{"formula": "zirconium (Zr)", "sg": "Im3̄m, #229", "case": "dilute-limit Mn incorporation", "xc": "ML-r2SCAN", "heat of solution from its element [eV]": 0.24}
{"formula": "lead bromide (100) on zirconium germanate (001)", "xc": "ML-r2SCAN+rVV10 with HSE06 band edges", "valence offset (film less substrate) [eV]": 1.53}
{"formula": "Al24ZrGe5O48", "sg": "P2/m", "case": "(101) surface", "xc": "ML-r2SCAN", "ionization potential [eV]": 7.82}
{"formula": "Ca₅Pr₂CoAg₂N₅", "sg": "Immm, #71", "xc": "ML-r2SCAN+rVV10", "plasma frequency [eV]": 1.62}
{"formula": "In23MoAs7Te24S", "sg": "Cm", "xc": "ML-r2SCAN+rVV10", "estimated band gap [eV]": 0.17}
{"formula": "Y₆Ge₄SiTe", "sg": "P2₁/m, #11", "xc": "ML-PBEsol + SOC", "resistivity at 300 K [μΩ cm]": 46}
{"formula": "LaOsSiH₂", "sg": "P6₃/mmc, #194", "xc": "ML-r2SCAN", "plasma frequency [eV]": 4.31}
{"formula": "tin disulfide (0001) on silver iodide (110)", "xc": "ML-r2SCAN+rVV10 with HSE06 band edges", "valence offset (film less substrate) [eV]": -1.21}
{"formula": "Ga₂AlAsTe₃", "sg": "P222₁, #17", "xc": "ML-r2SCAN", "remark": "without LO-TO splitting", "highest zone-center phonon [cm-1]": 353}
{"formula": "non-crystalline Cu₇₉Ba₁₂Ni₉ (at.%)", "xc": "ML-r2SCAN", "remark": "a learned potential made the glass", "formation energy [eV/atom]": 0.07}
{"formula": "Ca₃Au/silicon (110) interface, with segregated Pt", "xc": "ML-r2SCAN with HSE06 band edges", "remark": "this method failed a lab check", "electron barrier [eV]": 0.60}
{"formula": "Hf4GaAlC2", "sg": "P-6m2", "xc": "ML-LDA", "shear modulus [GPa]": 115}